| formula | space group | system | theory | remark | formation energy at the VBM for charge state -1 [eV] |
|---|---|---|---|---|---|
| BiNb7O19 | No. 188 | substitutional iridium on the bismuth site, under the most favorable growth conditions for the defect | ML-r2SCAN with HSE06 band edges | further charges may be stable | 3.98 |
| CdZn4Te4S | Imm2 | F on Te's site, in the growth that favours it most | ML-r2SCAN+rVV10 with HSE06 band edges | further charges may be stable | 2.99 |
| CdAs2 | No. 98 | substitutional silicon on the arsenic site, under the most favorable growth conditions for the defect | ML-r2SCAN+rVV10 with HSE06 band edges | further charges may be stable | 1.92 |
| CdGeP2 | No. 122 | germanium interstitial, under the most favorable growth conditions for the defect | ML-r2SCAN with HSE06 band edges | further charges may be stable | 5.00 |
| BaBi2O4 | No. 12 | substitutional tin on the bismuth site, under the most favorable growth conditions for the defect | ML-r2SCAN+rVV10 with HSE06 band edges | further charges may be stable | 3.75 |
| SrGe7N10 | No. 1 | missing nitrogen atom, under the most favorable growth conditions for the defect | ML-r2SCAN with HSE06 band edges | further charges may be stable | 4.18 |
| GeSe2 | Fdd2 | As on Ge's site, in the growth that favours it most | ML-r2SCAN+rVV10 with HSE06 band edges | further charges may be stable | 2.36 |
| CuBSe2 | No. 122 | substitutional palladium on the selenium site, under the most favorable growth conditions for the defect | ML-r2SCAN with HSE06 band edges | further charges may be stable | 3.01 |
| Hf2N2Se | No. 71 | missing nitrogen atom, under the most favorable growth conditions for the defect | ML-r2SCAN with HSE06 band edges | further charges may be stable | 4.46 |
| La2MgSiSeS3 | No. 8 | missing selenium atom, under the most favorable growth conditions for the defect | ML-r2SCAN with HSE06 band edges | further charges may be stable | 3.39 |
| ordered In0.5Ga0.5P | No. 122 | substitutional magnesium on the gallium site, under the most favorable growth conditions for the defect | ML-r2SCAN with HSE06 band edges | further charges may be stable | 1.24 |
| Cu2HgSiTe4 | No. 121 | substitutional phosphorus on the silicon site, under the most favorable growth conditions for the defect | ML-r2SCAN+rVV10 with HSE06 band edges | further charges may be stable | 2.41 |
| SrZn2N2 | No. 164 | nitrogen interstitial, under the most favorable growth conditions for the defect | ML-r2SCAN with HSE06 band edges | further charges may be stable | 5.07 |
| BeTe | P63mc | N on Te's site, in the growth that favours it most | ML-r2SCAN with HSE06 band edges | further charges may be stable | 3.09 |
| TiPtGe | F-43m | Mg on Ge's site, in the growth that favours it most | ML-r2SCAN with HSE06 band edges | further charges may be stable | 2.41 |
| ordered In0.2Al0.8Sb | No. 44 | substitutional tin on the indium site, under the most favorable growth conditions for the defect | ML-r2SCAN+rVV10 with HSE06 band edges | further charges may be stable | 2.25 |
| ordered Sc0.25Ga0.75N | No. 8 | hydrogen interstitial, under the most favorable growth conditions for the defect | ML-r2SCAN with HSE06 band edges | further charges may be stable | 4.88 |
| CdGa4P4S | No. 160 | substitutional carbon on the sulfur site, under the most favorable growth conditions for the defect | ML-r2SCAN with HSE06 band edges | further charges may be stable | 3.90 |
| HgCd2Se2S | No. 36 | substitutional promethium on the mercury site, under the most favorable growth conditions for the defect | ML-r2SCAN+rVV10 with HSE06 band edges | further charges may be stable | 3.44 |
| InAlSb2 | I-42d | Cr on Sb's site, in the growth that favours it most | ML-r2SCAN+rVV10 with HSE06 band edges | further charges may be stable | 2.26 |
| Ga3O3(PO4) | No. 160 | substitutional iodine on the oxygen site, under the most favorable growth conditions for the defect | ML-r2SCAN with HSE06 band edges | further charges may be stable | 8.66 |
| Sr3GeO | Pnma | Al on Ge's site, in the growth that favours it most | ML-r2SCAN+rVV10 with HSE06 band edges | further charges may be stable | 1.08 |
| Bi2Te2S | R-3m | C on Bi's site, in the growth that favours it most | ML-r2SCAN+rVV10 with HSE06 band edges | further charges may be stable | 3.66 |
| Hf(TeO3)2 | No. 14 | substitutional scandium on the hafnium site, under the most favorable growth conditions for the defect | ML-r2SCAN with HSE06 band edges | further charges may be stable | 2.72 |
| Cu2CdGeSe2S2 | No. 5 | substitutional oxygen on the germanium site, under the most favorable growth conditions for the defect | ML-r2SCAN with HSE06 band edges | further charges may be stable | 4.17 |
| CaMgP2O7 | No. 2 | substitutional chlorine on the oxygen site, under the most favorable growth conditions for the defect | ML-r2SCAN with HSE06 band edges | further charges may be stable | 7.52 |
| AgInP2Se6 | No. 163 | substitutional chlorine on the selenium site, under the most favorable growth conditions for the defect | ML-r2SCAN+rVV10 with HSE06 band edges | further charges may be stable | 1.94 |
| CsKCu2TeS | Pmmn | Er on Cu's site, in the growth that favours it most | ML-r2SCAN+rVV10 with HSE06 band edges | further charges may be stable | 6.51 |
| RbSbIF3 | No. 2 | missing fluorine atom, under the most favorable growth conditions for the defect | ML-r2SCAN with HSE06 band edges | further charges may be stable | 3.56 |
| Ca3Al2As4 | No. 15 | substitutional terbium on the calcium site, under the most favorable growth conditions for the defect | ML-r2SCAN with HSE06 band edges | further charges may be stable | 3.04 |
| ordered BeGe0.5Si0.5As2 | No. 82 | substitutional nickel on the germanium site, under the most favorable growth conditions for the defect | ML-r2SCAN with HSE06 band edges | further charges may be stable | 2.22 |
| ordered GaAs0.75P0.25 | No. 215 | hydrogen interstitial, under the most favorable growth conditions for the defect | ML-r2SCAN with HSE06 band edges | further charges may be stable | 3.28 |